A fitted model's guesses for real and hypothetical materials:

Within ML-r2SCAN+rVV10, the ReTeSe bilayer (remark: this method failed a lab check) is found to have a work of separation W_sep of 0.338 J m⁻². Within ML-r2SCAN with HSE06 band edges, LaGe on 4H-SiC(000-1) (remark: this method failed a lab check) is found to have a φ_Bn of 2.21 eV. Within ML-r²SCAN, a (001)-oriented surface of orthorhombic BiZr31O64 (space group Amm2, orthorhombic) (from the bulk band edges) is found to have an E_vac − E_VBM of 6.04 eV. trigonal Ga9Co4Pd3Au2 (space group P3m1, trigonal) was studied in ML-r²SCAN, where its plasma energy equals 4.21 eV. Within ML-r²SCAN, a (101)-oriented surface of tetragonal Zr4Mo2O (space group I4/mmm, tetragonal) is found to have an electron work function of 3.38 eV. Within ML-HSE06, VBSbS2 (space group I-4) is found to have an ε_inf of 13.4. A (01-12)-oriented surface of rhombohedral LuFe2TaO6 (space group R3, rhombohedral) was studied in ML-r²SCAN, where its surface energy equals 1.03 J m⁻². A (221)-oriented surface of tetragonal ZrTa4Ir5 (space group P4/mmm, tetragonal) was studied in ML-r²SCAN, where its electron work function equals 4.32 eV. A (0001)-oriented surface of trigonal Ir7Zn19 (space group P-3m1, trigonal) was studied in ML-r²SCAN, where its surface energy equals 1.18 J m⁻². K(111) (Im-3m) on NiMnSb(111) (F-43m) was studied in ML-r2SCAN+rVV10 (remark: this method failed a lab check), where its W_sep equals 1.09 J m⁻². Within an ML model of a learned potential, amorphous Si52Al28Y20 oxide is found to have a density (d) of 2.98 g/cc. the TaSi2(0001) (P6422)/Cu2ZnSnSe4(001) (I-4) contact was studied in ML-r2SCAN+rVV10 with HSE06 band edges (remark: this method failed a lab check), where its φ_Bn equals 0.13 eV. cubic Hg2Fe2SF6 (space group Fd-3m, cubic) was studied in ML-HSE06, where its ε_inf equals 3.57. tetragonal BVO4 (space group I-4, tetragonal) was studied in ML-r²SCAN, where its static ε_r equals 6.8. monoclinic Ba2Ag(AsO4)2 (space group C2, monoclinic) (at T = 300 K) was studied in ML-r²SCAN, where its lattice thermal conductivity κ_l in the absence of isotopic disorder equals 1.51 W m⁻¹ K⁻¹. Within ML-r2SCAN with HSE06 band edges, Mg_Hg in tetragonal FeHgSnS4 (space group I-4, tetragonal) (remark: further charges may be stable) is found to have a (0/−1) defect level above the top of the valence band of 1.86 eV.